Neither calculated nor measured, every value below is a machine-learned model's estimate of what the named method would find. Some random noise has been added.

The table lists the estimated HSE06 binding energy (cost of moving the two defects far apart, all species neutral) for B at an interstitial site and a single Ti interstitial side by side in anatase TiO2 as about -0.30 eV.
Estimated HSE06 binding energy (cost of moving the two defects far apart, all species neutral) for the nearest-neighbour configuration of the Hf_i defect and substitutional C on the O site in SrTiO3 (I4/mcm): 3.73 eV.
With exchange and correlation described by estimated HSE06, the pair binding energy for one Mn atom in an interstitial position in the first coordination shell of an interstitial W atom in GaN (P63mc) (remark: all defects neutral) is 2.0 eV.
If you need the defect-defect binding energy for a pair of adjacent defects in Al2O3 (R-3c) comprising an extra Co atom between lattice sites and one Nb atom in an interstitial position (remark: all defects neutral), estimated HSE06 gives about 1.3 eV.
As for interstitial Ni paired with the Be vacancy at nearest-neighbour distance in wurtzite BeO, the pair stabilization energy (energy saved by combining two neutral defects into a neutral complex) with estimated HSE06 comes out at about 10.8 eV.
Applied to a single Ag interstitial paired with La occupying one Ga site at nearest-neighbour distance in β-Ga2O3, estimated HSE06 gives the neutral-pair binding energy as 0.8 eV.
Our estimated HSE06 estimate of the pair dissociation energy (energy needed to split the neutral pair into isolated neutral defects) for Li substituting for Al with an interstitial Ru atom as its nearest neighbour in θ-Al2O3 is 7.9 eV.
In the case of the Hf_i defect and one vanadium atom in an interstitial position on neighbouring sites in Al2O3 (C2/m) (remark: all defects neutral), the binding energy from estimated HSE06 is 0.99 eV.
Turning to an extra Li atom between lattice sites next to the S_Se substitutional defect in zinc-blende ZnSe, the estimated HSE06 pair binding energy (energy of the isolated neutral defects minus that of the neutral pair) amounts to 0.99 eV.
The predicted pair binding energy (energy of the isolated neutral defects minus that of the neutral pair) for the first-neighbour pair formed by an interstitial Sc atom and the Be_Ga substitutional defect in Ga2O3 (C2/m), using estimated HSE06, is 4.9 eV.
For a vacancy left by a missing C atom directly beside a single Ag interstitial in 4H-SiC (remark: all defects neutral), the pairwise binding energy at the estimated HSE06 level of theory is 5.8 eV.
Based on estimated HSE06, the defect-pair binding energy (all species neutral, positive for attraction) for the defect formed when a vacant Mo site captures a single Mn adatom in monolayer MoTe2 is estimated at 3.2 eV.
Next is Br at a site normally held by Te and a single Ti interstitial side by side in zinc-blende CdTe, where estimated HSE06 puts the association energy (energy released on pairing, with all species neutral) at 0.57 eV.
In this work, the binding energy (neutral pair relative to its separate neutral parts, positive if bound) for Mo occupying one In site immediately neighbouring a vacancy on the As sublattice in InGaAs2 at the estimated HSE06 level is -0.2 eV.
Result for the 1NN complex of C at an interstitial site with substitutional Li on the Mo site in MoS2 (P63/mmc), estimated HSE06 level, binding energy (cost of moving the two defects far apart, all species neutral): 2.26 eV.
